amorphous Fe91Zr9 oxide; ML-r²SCAN (remark: a learned potential made the glass); static dielectric constant 17
amorphous La70Hf24Co6 oxide; ML-r²SCAN (remark: a learned potential made the glass); static dielectric constant 24
non-crystalline Ta2O5–HfO2–SiO2–ZrO2 (19 mol% Ta2O5, 32.1 mol% HfO2, 26.2 mol% SiO2, 22.6 mol% ZrO2); ML-r²SCAN (remark: a learned potential made the glass); static dielectric constant 14
amorphous La91Sr7Zr2 oxide; ML-r²SCAN (remark: a learned potential made the glass); static dielectric constant 26
non-crystalline Ta2O5-Nb2O5 (molar ratio 87:13); ML-r²SCAN (remark: a learned potential made the glass); static dielectric constant 20
non-crystalline Ge0.65Al0.25Ca0.1O0.87N0.6; ML-r²SCAN (remark: a learned potential made the glass); static dielectric constant 10
non-crystalline B0.7Mg0.3O0.69N0.44; ML-r²SCAN (remark: a learned potential made the glass); static dielectric constant 6.6
amorphous In57Cu35P8 oxide; ML-r²SCAN (remark: a learned potential made the glass); static dielectric constant 15